# Neural-network predictions for materials that may not exist

ML-r²SCAN+rVV10 predicts that P63/mmc Nb2GaC(0001) on R-3 La4Ti3O12(10-14) (remark: this method failed a lab check) has a work of separation of 2.0 J/m². ML-r²SCAN+rVV10 predicts that YPt2(111) (Fd-3m)/CaAgAs(10-10) (P-62m) (remark: this method failed a lab check) has a work of separation of 2.6 J/m².